Surrogate-model predictions

* Im-3m Fe(110) on C2/m CuAl(001): ML-r²SCAN+rVV10 work of separation per unit area 3.56 J/m²